Task: estimate the ML-r2SCAN+rVV10 result for Pa(110) deposited on WC(10-10) (remark: this method failed a lab check).
Answer: work of separation 5.06 J/m²

Q: What does ML-HSE06 + SOC give for Zn0.75Cd0.25S0.1875Se0.125Te0.6875/ZnSe0.4375Te0.5625 on Hg0.5625Mg0.4375S(001) (remark: this method failed a lab check)?
A: The hole barrier from the first layer into the second is 0.14 eV.